Approximate values: calculated results with some random noise added.

For the Si_Ge-Bi_Ge complex in Ge, the approximate HSE06 hybrid DFT binding energy (positive if they attract) (between neutral defects) is 0.08 eV.
Evaluating the metastable transition level above valence band (+1/0) for the Sn_Hf-C_O complex in monoclinic HfO2 with approximate HSE06 hybrid DFT gives about 2.6 eV.
The approximate HSE06 hybrid DFT prediction for the energy relative to the main interface site (as an interstitial, in the interior of Ge) of interstitial Li at the GaAs/Ge(110) interface (1.46 × 10¹⁴ atoms per square centimeter) is 0.03 eV.
For the work of separation of P63/mmc WS2(0001) on P-3m1 SrMg2Sb2(0001), approximate r²SCAN+rVV10 yields about 0.7 J/m².
Applied to S on O's site next to S on O's site in monoclinic HfO2 (P21/c) (remark: the host may rearrange around S_O–S_O(+8); S_O–S_O(+8) may not be converged; S_O–S_O(+6) may not be converged; the host may rearrange around S_O–S_O(+6); a level of S_O–S_O may be missing), approximate PBE0 gives the transition level above valence band (+8/+6) as about 0.99 eV.
Q: What is the approximate HSE06 hybrid DFT metastable transition level above valence band (+1/0) for the V_O-Ca_Ga complex in monoclinic Ga2O3? A: about 3.52 eV.
Question: For the SrxPb1−xSnO3 (x = 0.5)–SrZrO3 heterointerface, strained to SrZrO3 (001) (remark: this method failed a lab check: barrier for electrons), what is the electron barrier from the first layer into the second in approximate dielectric-dependent hybrid + spin-orbit coupling? Answer: about 2.08 eV.
